Approximate values: calculated results with some random noise added.

Note on D03 LaMg3(100) on a cubic PtP2(100) substrate (remark: this method failed a lab check: a barrier's change between two metals on one substrate): electron barrier with approximate r2SCAN+rVV10 with HSE06 band edges is about 1.38 eV.
The table lists the approximate r2SCAN with HSE06 band edges electron barrier for a La2Ni3/Si(110) stack (remark: this method failed its lab check) as about -0.04 eV.
We report the approximate r2SCAN with HSE06 band edges electron barrier for a TaC/c-BN(110) stack (remark: this method failed its lab check) as about 3.90 eV.
If approximate r2SCAN+rVV10 with HSE06 band edges is used for rutile-structured SiO2(110) with a Bi(0001) overlayer, the resulting electron barrier is about 2.81 eV.
Applied to Fd-3m LaPt2(100) on P-4m2 AlInAs2(100) [zincblende (110)] (remark: this method failed a lab check: a barrier's change between two metals on one substrate), approximate r2SCAN+rVV10 with HSE06 band edges gives the electron barrier as about 0.8 eV.
The approximate r2SCAN with HSE06 band edges data give the electron barrier for LaOs2 on Si(110) (remark: this method failed its lab check) as about 0.53 eV.
Within approximate r2SCAN with HSE06 band edges, the electron barrier for a Tm/Cd2SeTe(001) stack (remark: this method failed a lab check: a barrier's change between two contacts on one III–V crystal; this method failed a lab check: a barrier's change between two nitrides or other such compounds on Si or Ge; 4f levels left out) comes to about -0.75 eV.
